Estimates for ideal, clean interfaces

estimated r2SCAN+rVV10 gives a rhombohedral Bi₃Se₄(0001)/tetragonal TiGa₃(101) stack a work of separation of 1.6 J/m². estimated r2SCAN+rVV10 predicts that a trigonal GaPO₄(0001)/trigonal ZrS₂(0001) stack has a work of separation of 0.1 J/m². estimated r2SCAN+rVV10 predicts that the La(111)/B-terminated aluminium diboride-type NbB₂(0001) interface (remark: this method has passed no lab check, and failed one on pairs that react) has a work of separation of 4 J/m². estimated r2SCAN+rVV10 gives a tetragonal SnO₂(110)/hexagonal AlN(101̄0) stack a work of separation of 1.8 J/m². estimated r2SCAN+rVV10 gives a tetragonal W₂B(001)/Cu3Au-type PaIr₃(100) stack a work of separation of 6.8 J/m². estimated r2SCAN+rVV10 predicts that an oP₁₀-CrB₄(100)/tetragonal FePt(001) stack has a work of separation of 6.7 J/m². estimated r2SCAN+rVV10 predicts that an orthorhombic Ca₂Ge(100)/rhombohedral Fe₂O₃(0001) stack has a work of separation of 3.1 J/m². estimated r2SCAN+rVV10 gives an orthorhombic KO(110)/rhombohedral KSmS₂(101̄1) stack a work of separation of 0.6 J/m². estimated r2SCAN+rVV10 gives a hexagonal Al₅C₃N(0001)/rhombohedral Sb₂Te₃(0001) stack a work of separation of 0.4 J/m². estimated r2SCAN+rVV10 gives a rhombohedral LiRhO₂(101̄4)/hexagonal InGaO₃(112̄0) stack a work of separation of 1.7 J/m². estimated r2SCAN+rVV10 gives a hexagonal LaSeF(101̄0)/tetragonal PbTiO₃(100) stack a work of separation of 0.8 J/m². estimated r2SCAN+rVV10 predicts that Pmn21 WTe2(001) on I4/mmm Ba4As2O(001) (remark: this method failed a lab check: work of separation) has a work of separation of 0.6 J/m². estimated r2SCAN+rVV10 predicts that the Be(0001)/delafossite-type PtCoO₂(011̄2) interface (remark: this method has passed no lab check, and failed one on pairs that react) has a work of separation of 3 J/m². estimated r2SCAN+rVV10 predicts that a trigonal SrMg₂As₂(0001)/cubic SnTe(100) stack has a work of separation of 0.6 J/m². estimated r2SCAN+rVV10 gives a β-Ta₂N(101̄0)/c-BN(100) stack (remark: this method failed a lab check: work of separation) a work of separation of 4.8 J/m². estimated r2SCAN+rVV10 predicts that an orthorhombic Ba₂PdF₆(100)/cubic CaS(100) stack has a work of separation of 0.9 J/m². estimated r2SCAN+rVV10 gives a cubic Rb₂O(111)/trigonal CaO₂H₂(0001) stack a work of separation of 0.3 J/m². estimated r2SCAN+rVV10 gives the Pt₃Sn(111)/Sc-terminated aluminium diboride-type ScB₂(0001) interface (remark: this method has passed no lab check, and failed one on pairs that react) a work of separation of 4.3 J/m². estimated r2SCAN+rVV10 gives Pm-3m ZrRh3(100) on C2/m Hf2Te(001) a work of separation of 2.8 J/m². estimated r2SCAN+rVV10 gives a cubic CoSi(100)/tetragonal V₅Si₃(110) stack a work of separation of 4 J/m². estimated r2SCAN+rVV10 gives a fcc Th(100)/trigonal SiO₂(101̄1) stack (remark: this method failed a lab check: work of separation) a work of separation of 2.8 J/m². estimated r2SCAN+rVV10 gives a trigonal Ti₂O(0001)/orthorhombic W₂C(010) stack a work of separation of 5.6 J/m². estimated r2SCAN+rVV10 gives a tetragonal PtS(100)/rhombohedral RbHoSe₂(0001) stack a work of separation of 0.8 J/m². estimated r2SCAN+rVV10 predicts that a cubic CaO(100)/antifluorite Li₂O(111) stack has a work of separation of 0.5 J/m².